NaBaScWO₆(010) surface (No. 8) by ML-DFT (r2SCAN) -> ionization potential 5.96 eV
Sr₈ScAg₃O₁₄(001) surface (No. 4) by ML-r2SCAN+rVV10 -> ionization potential 3.81 eV
Pt₂S₃(111) surface (No. 59) by ML-r2SCAN+rVV10 -> ionization potential 5.56 eV
C13H16N2O5 (P-1), (10-1) surface by ML-r2SCAN+rVV10 -> ionization potential 5.36 eV
Al9Si3GeC2N9 (Pmm2), (001) surface by ML-DFT (r2SCAN) -> ionization potential 4.85 eV
In₂SiO₅(110) surface (No. 14) by ML-DFT (r2SCAN) -> ionization potential 7.16 eV
KScTe₂(101̄4) surface (No. 166) by ML-DFT (r2SCAN) -> ionization potential 4.62 eV
C₁₅H₁₁ClN₂O₃(023̄) surface (No. 2) by ML-r2SCAN+rVV10 -> ionization potential 5.59 eV
Be3BPON4 (P21), (100) surface by ML-r2SCAN+rVV10 -> ionization potential 6.24 eV
Bi₂BeTe₄(0001) surface (No. 166) by ML-DFT (r2SCAN) -> ionization potential 5.34 eV
Ga2AlP3 (Imm2), (010) surface by ML-DFT (r2SCAN) -> ionization potential 5.75 eV
NaHfSi₂O₆(110) surface (No. 15) by ML-DFT (r2SCAN) -> ionization potential 3.74 eV